ML-r2SCAN meta-GGA gives Cs<sub>6</sub>NI<sub>2</sub>Br [#31] a cohesive energy (E<sub>coh</sub>) of 2.4 eV per atom.
ML-r2SCAN meta-GGA predicts that Ag<sub>8</sub>FeAl<sub>7</sub>Te<sub>8</sub>O<sub>8</sub> [#44] has a cohesive energy (E<sub>coh</sub>) of 4.1 eV per atom.
ML-r2SCAN+rVV10 gives ZrGeSeS3 [Pmn21] a cohesive energy (E<sub>coh</sub>) of 4.7 eV per atom.
ML-r2SCAN meta-GGA gives LaPdAuAl2 [P4/nmm] a cohesive energy (E<sub>coh</sub>) of 4.6 eV per atom.
ML-r2SCAN meta-GGA predicts that CaCdSe<sub>4</sub>C<sub>4</sub>N<sub>4</sub> [#82] has a cohesive energy (E<sub>coh</sub>) of 4.6 eV per atom.
ML-r2SCAN meta-GGA gives SrMg<sub>7</sub>Zn<sub>3</sub>BIr<sub>3</sub> [#216] a cohesive energy (E<sub>coh</sub>) of 3.4 eV per atom.
ML-r2SCAN meta-GGA gives Ho<sub>15</sub>VN<sub>32</sub> [#61] a cohesive energy (E<sub>coh</sub>) of 5.8 eV per atom.
ML-r2SCAN+rVV10 predicts that magnesium selenide (MgSe) [#164] has a cohesive energy (E<sub>coh</sub>) of 3.7 eV per atom.
ML-r2SCAN+rVV10 predicts that Sr2AcPaAs4 [P2/m] has a cohesive energy (E<sub>coh</sub>) of 4.9 eV per atom.
ML-r2SCAN+rVV10 predicts that Sc<sub>3</sub>Pd<sub>4</sub>Ru<sub>3</sub>Te<sub>14</sub> [#156] has a cohesive energy (E<sub>coh</sub>) of 4.2 eV per atom.
ML-r2SCAN+rVV10 predicts that Ag2ScGaTe4 [I-4] has a cohesive energy (E<sub>coh</sub>) of 3.4 eV per atom.
ML-r2SCAN meta-GGA gives Ba2CuZn4Si3 [P-4m2] a cohesive energy (E<sub>coh</sub>) of 3.0 eV per atom.
ML-r2SCAN+rVV10 gives Cs2Tm2S3 [Pm-3m] a cohesive energy (E<sub>coh</sub>) of 4.6 eV per atom.
ML-r2SCAN meta-GGA gives Ga<sub>2</sub>AgAu<sub>4</sub> [#166] a cohesive energy (E<sub>coh</sub>) of 3.3 eV per atom.
ML-r2SCAN meta-GGA gives Pt<sub>2</sub>RhRu [#99] a cohesive energy (E<sub>coh</sub>) of 5.8 eV per atom.
ML-r2SCAN+rVV10 gives Li3Se4 [I4/mmm] a cohesive energy (E<sub>coh</sub>) of 3.0 eV per atom.
ML-r2SCAN+rVV10 gives Rb2HgBr3Cl [Immm] a cohesive energy (E<sub>coh</sub>) of 2.6 eV per atom.
ML-r2SCAN meta-GGA predicts that Bi<sub>2</sub>AlInTi<sub>4</sub> [#187] has a cohesive energy (E<sub>coh</sub>) of 3.9 eV per atom.
ML-r2SCAN meta-GGA gives SrCaMgBeRh4O10 [C2/m] a cohesive energy (E<sub>coh</sub>) of 5.2 eV per atom.
ML-r2SCAN meta-GGA gives CsZr3Te2 [P4/nmm] a cohesive energy (E<sub>coh</sub>) of 4.5 eV per atom.
ML-r2SCAN meta-GGA predicts that Sm<sub>2</sub>AlAs<sub>2</sub> [I4/mmm] has a cohesive energy (E<sub>coh</sub>) of 4.7 eV per atom.
ML-r2SCAN meta-GGA gives ordered Ag<sub>3</sub>In<sub>0.5</sub>Ga<sub>0.5</sub> [#148] a cohesive energy (E<sub>coh</sub>) of 2.8 eV per atom.
ML-r2SCAN+rVV10 gives MoAu<sub>2</sub>Se<sub>6</sub> [#12] a cohesive energy (E<sub>coh</sub>) of 3.5 eV per atom.
ML-r2SCAN+rVV10 gives Ga<sub>8</sub>As<sub>7</sub>N [#216] a cohesive energy (E<sub>coh</sub>) of 3.4 eV per atom.